These calculated values have been blurred a little, so none is exact.

The energy difference ΔE for Si-site substitution in bulk-like Si, measured from the main interface site for Te_Ge or Te_Si at the Si$_{0.5}$Ge$_{0.5}$/Si(111) interface (1.95 × 10¹⁴ atoms per square centimeter) (remark: the alloy is an ordered stand-in), according to approximate HSE06 hybrid DFT, is 0.07 eV.
For H as an interstitial at the interface of Ge on Si(110) (1.59×10¹⁴ per cm²), approximate HSE06 hybrid DFT gives the energy of the interstitial configuration in the interior of germanium, measured from the primary interface site as 0.00 eV.
The approximate HSE06 hybrid DFT value of the E(In site, bulk In$_{0.25}$Ga$_{0.75}$As) − E(main interface site) for B replacing Ga or In at the interface of In$_{0.25}$Ga$_{0.75}$As grown on GaAs(001) (1.56 × 10¹⁴ atoms per square centimeter) is 0.0 eV.
Entry for the Te-on-As substitutional defect at the interface of Al$_{0.25}$Ga$_{0.75}$As on (001)-oriented GaAs (1.56 × 10¹⁴ atoms per square centimeter): approximate r2SCAN meta-GGA energy change on moving the impurity from the main interface site to the As site in the first atomic layer of Al$_{0.25}$Ga$_{0.75}$As = about 0.05 eV.
Turning to interstitial Br at the Si$_{0.5}$Ge$_{0.5}$/Si(110) interface (1.19 × 10¹⁴ atoms per square centimeter) (remark: another sort of site lies lower; the alloy is an ordered stand-in), the approximate r2SCAN meta-GGA E$_{rel}$ of the interface interstitial vs. the main interface site amounts to about 0.0 eV.
The approximate r2SCAN meta-GGA prediction for the energy difference ΔE (N site in the 2nd GaN atomic plane minus main interfacial site) of the Se-on-N substitutional defect at the interface of AlN on (0001)-oriented GaN (2.85 × 10¹⁴ atoms per square centimeter) is 0.07 eV.
For the energy difference ΔE (Ga site in the 2nd GaSb atomic plane minus main interfacial site) of the Sc-on-Ga substitutional defect at the interface of InAs on (001)-oriented GaSb (1.33 × 10¹⁴ atoms per square centimeter), approximate HSE06 hybrid DFT yields -0.02 eV.
Checked the approximate r2SCAN meta-GGA relative energy ΔE (substituting for In in InP atomic layer 7, main interface site = 0) for Mg replacing Al or In at the interface of In$_{0.5}$Al$_{0.5}$As grown on InP(001) (1.43 × 10¹⁴ atoms per square centimeter) and got about 0.10 eV.
Note on interstitial Cu at the GaAs/Ge(110) interface (1.46 × 10¹⁴ atoms per square centimeter) (remark: another sort of site lies lower): energy of the interstitial configuration in the interior of germanium, measured from the primary interface site with approximate r2SCAN meta-GGA is about 0.04 eV.
At the approximate r2SCAN meta-GGA level, the relative energy (substituting for Ga in atomic layer 3 of GaN, vs. main interface site) for Fe replacing Ga or In at the interface of In$_{0.25}$Ga$_{0.75}$N grown on GaN(0001) (2.85 × 10¹⁴ atoms per square centimeter) (remark: a nearly equal site gives another shift) is about 0.07 eV.
The approximate HSE06 hybrid DFT prediction for the energy difference ΔE (P site in the 2nd InP atomic plane minus main interfacial site) of Te replacing As or P at the interface of In$_{0.5}$Ga$_{0.5}$As grown on InP(001) (1.43 × 10¹⁴ atoms per square centimeter) is 0.05 eV.
Property: energy difference ΔE (As site in the 2nd AlAs atomic plane minus main interfacial site); system: the O-on-As substitutional defect at the interface of AlAs on (001)-oriented GaAs (1.56 × 10¹⁴ atoms per square centimeter) (remark: a nearly equal site gives another shift); approximate r2SCAN meta-GGA value: about -0.06 eV.
The approximate HSE06 hybrid DFT prediction for the energy difference ΔE (As site in the 2nd GaAs atomic plane minus main interfacial site) of the Se-on-As substitutional defect at the interface of In$_{0.25}$Ga$_{0.75}$As on (001)-oriented GaAs (1.56 × 10¹⁴ atoms per square centimeter) is 0.06 eV.
The approximate r2SCAN meta-GGA value of the relative energy (substituting for In in atomic layer 3 of InP, vs. main interface site) for Si replacing Ga or In at the interface of In$_{0.5}$Ga$_{0.5}$As grown on InP(001) (1.43 × 10¹⁴ atoms per square centimeter) (remark: another sort of site lies lower) is 0.02 eV.
Property: ΔE (main interface site → interstitial site in bulk GaAs); system: the chlorine interstitial at the interface between Al$_{0.25}$Ga$_{0.75}$As and the GaAs(001) substrate (1.56 × 10¹⁴ atoms per square centimeter); approximate r2SCAN meta-GGA value: about 0.2 eV.
The energy with respect to the main interfacial site when replacing Ge in the first atomic layer of germanium for Mg in place of Ge at the interface of GaAs on Ge(110) (1.46×10¹⁴ per cm²), according to approximate HSE06 hybrid DFT, is 0.00 eV.
